AgGaTe2 (#122), point defect V(Ag)[0], Ag-rich by ML-r2SCAN+rVV10 → formation energy 0.3 eV
NbRhB2 (Pnma), neutral Nb vacancy, Nb-rich by ML-r²SCAN → formation energy 3.3 eV